README: all listed values are machine-learned estimates of what the stated method would give and should not be cited as calculations or measurements. Some random noise has been added.

Q: What is the ML-estimated r2SCAN interface segregation energy (lowest-energy interface site minus semiconductor bulk site) for an interface between Er and Si(110) containing a substitutional Sb atom (remark: an idealized interface)? A: -1.3 eV.
For interstitial Mn at the interface between Sc (hcp) and SiGe(001) (remark: an idealized interface), the energy of segregation (dopant at the optimal interface site minus dopant in the semiconductor) at the ML-estimated r2SCAN level of theory is -1.5 eV.
System: a single Sc interstitial at the interface between Ir2Si and SiGe(110) (remark: an idealized interface); functional: ML-estimated r2SCAN; dopant segregation energy: about -2.59 eV.
Property: interfacial segregation energy; system: an extra N atom between lattice sites at the Lu5Si3/Ge(001) interface (remark: an idealized interface); ML-estimated r2SCAN value: about -3.3 eV.
For the segregation energy (minimum dopant energy over interface sites minus its energy within the semiconductor) of a single Ni interstitial at the boundary between Si(111) and a film of ReSi (relaxed from COD 4124670) (remark: an idealized interface), ML-estimated r2SCAN yields about -1.4 eV.
For one Zn atom in an interstitial position in the interfacial region of LaSi/SiGe(001) (remark: an idealized interface), ML-estimated r2SCAN gives the dopant segregation energy (positive if the dopant prefers the semiconductor interior to every interface site) as -1.3 eV.
The entry for the Li_i defect at the amorphous Zr0.7La0.3O1.85/Si(001) interface (remark: an idealized interface; a learned potential made the glass) records the ML-estimated r2SCAN interface segregation energy (lowest-energy interface site minus semiconductor bulk site) as -1.6 eV.
If you need the interfacial dopant segregation energy for an interface between amorphous ErLaO3 and Si(001) containing a single Pd interstitial (remark: an idealized interface; a learned potential made the glass), ML-estimated r2SCAN gives -0.2 eV.
For the amorphous Nb2O5/Si(001) heterointerface hosting Mg substituting for Si (remark: an idealized interface; a learned potential made the glass), the segregation energy (energy change on moving the dopant from inside the semiconductor to its most stable interface site) expected from ML-estimated r2SCAN is about -2.95 eV.
We report the ML-estimated r2SCAN solute segregation energy (energy with the dopant at its preferred interface site less that with it in the semiconductor) for one S atom in an interstitial position at the junction of Ta2Co and Si(001) (remark: an idealized interface) as -1.5 eV.
The ML-estimated r2SCAN result for the segregation energy (best interface site versus semiconductor bulk, negative values favour pile-up) of an interstitial Fe atom at the interface between amorphous Y0.8Sr0.2O1.4 and Si(001) (remark: an idealized interface; a learned potential made the glass) is 0.32 eV.
ML-estimated r2SCAN | Zn at a site normally held by Si at the Si(111) face beneath a layer of Cu (remark: an idealized interface) | interfacial segregation energy (energy at the preferred interface site, taking the semiconductor interior as zero) | -2.02 eV
The entry for the F_i defect located at the Si(110)/Hf boundary (remark: an idealized interface) records the ML-estimated r2SCAN interface segregation energy (referenced to the dopant inside the semiconductor, negative if the best interface site attracts it) as -2.1 eV.
For an interstitial Ti atom at the interface that Si(111) forms with Mo3Ge (remark: an idealized interface), the segregation energy (energy change on moving the dopant from inside the semiconductor to its most stable interface site) at the ML-estimated r2SCAN level of theory is -2.2 eV.
The ML-estimated r2SCAN result for the bulk-to-interface segregation energy of interstitial Ni placed at the YTe-on-Si(111) interface (remark: an idealized interface) is -1.1 eV.
